Task: estimate the ML-r²SCAN result for ZrTi4Cu (P4/mmm).
Answer: estimated E_g 0.00 eV

Task: estimate the ML-r2SCAN+rVV10 result for Sr5BeAl2PbS10 (P-1).
Answer: hole effective mass 2.29 m₀

Task: estimate the ML-r²SCAN result for Na12LiHg2Cl17 (Ibca).
Answer: electron band mass 0.76 m₀

Q: What does ML-r²SCAN give for the (0001) surface plane of lead zirconate (R-3)?
A: The ionization energy is 5.00 eV.

Task: estimate the ML-r²SCAN result for ordered CaCd1.5Hg0.5As2 (P-3m1).
Answer: r2SCAN electronic dielectric constant 13.7

Q: What does ML-HSE06 give for the (010) surface of Li2Cu2Pt4O11 (P-1) (from the bulk band edges)?
A: The ionization energy is 6.73 eV.

Q: What does ML-r2SCAN+rVV10 give for TlZnInO4 (P2_1)?
A: The bulk modulus is 148 GPa.

Task: estimate the ML-GGA-PBEsol result for the (100) surface plane of ThTa (Fm-3m).
Answer: work function Φ 3.23 eV

Q: What does ML-r2SCAN+rVV10 give for the (010) surface of K2Ga2As3 (P21/c) (from the bulk band edges)?
A: The ionization energy is 3.60 eV.

Q: What does ML-r²SCAN give for Mg3AlPS3 (Amm2)?
A: The r2SCAN electronic dielectric constant is 4.46.

Task: estimate the ML model of a learned potential result for a-S49Ge29Ga17Si5.
Answer: density (d) 3.42 g/cm³

Task: estimate the ML-r2SCAN+rVV10 result for Sr2NiP (R3m).
Answer: formation energy from the elements -0.71 eV/atom

Q: What does ML-r²SCAN give for CsKSnO3 (Cmcm)?
A: The ε_∞ is 3.08.

Q: What does ML-r2SCAN+rVV10 with HSE06 band edges give for the rock-salt lithium hydride (100)/rhombohedral GST124(0001) heterojunction, lattice match 2?
A: The VBM of LiH relative to GeSb2Te4 is -0.61 eV.

Task: estimate the ML-r²SCAN result for the (213) surface plane of Fe5Ni (P4/mmm).
Answer: surface energy γ 2.56 J m⁻²

Q: What does ML-r²SCAN give for Na2Cu8Mg2As4S13 (I222)?
A: The bulk modulus is 50.6 GPa.

Task: estimate the ML-r2SCAN+rVV10 result for the magnesium(0001)–Pt-ended PtCoO2(0001) (delafossite structure) interface (remark: this method failed a lab check).
Answer: W_sep 5.05 J m⁻²

Task: estimate the ML-r²SCAN result for Na3La2SbS6 (C2/m).
Answer: hole effective mass 2.19 m₀

Q: What does ML-r²SCAN give for Pd6InCs2 (P-62m)?
A: The plasma frequency is 2.86 eV.

Task: estimate the ML-r2SCAN+rVV10 result for the monolayer germanium monosulfide/titanium(0001) interface.
Answer: work of separation without relaxation 5.53 J m⁻²

Task: estimate the ML-r²SCAN result for RuSn/hafnium silicate (remark: a learned potential made the glass).
Answer: ideal work of separation with unrelaxed surfaces 0.16 J m⁻²

Task: estimate the ML-r²SCAN result for crystalline HfTlN2/hafnium oxide (remark: a learned potential made the glass; this method failed a lab check).
Answer: eWF 4.17 eV

Task: estimate the ML-r²SCAN result for the (112) surface plane of HfNb2Re (Immm).
Answer: surface energy γ 2.52 J m⁻²

Task: estimate the ML-r²SCAN result for the (101) surface plane of Y5Ir4Ge10 (P4/mbm).
Answer: work function Φ 3.96 eV

Q: What does ML-r²SCAN give for Cs7KB8Te2S14 (Immm) (at 300 K)?
A: The monoisotopic lattice thermal conductivity is 0.32 W/m·K.

Task: estimate the ML-r²SCAN result for La3Y3O8(NO3)2 (P-1).
Answer: electron band mass 10.8 m₀

Task: estimate the ML-r²SCAN result for SrZnCdO2Cl2 (Cm).
Answer: estimated E_g 2.94 eV

Q: What does ML-r²SCAN give for V3Ti/silica (remark: a learned potential made the glass; this method failed a lab check)?
A: The eWF is 3.83 eV.

Task: estimate the ML-HSE06 result for MgSi2O6 (C2/c).
Answer: ε_∞ 2.43

Q: What does ML-r2SCAN+rVV10 give for the rhombohedral trinickel diselenide (10-11)/tetragonal bismuth oxytelluride (112) interface (remark: this method failed a lab check)?
A: The W_sep is 0.67 J m⁻².

Q: What does ML-HSE06 give for Li2BeSiTe4 (I-4)?
A: The estimated E_g is 2.23 eV.

Q: What does ML-r²SCAN give for the (01-16) surface of TiMnFe4 (P3m1)?
A: The work function Φ is 3.97 eV.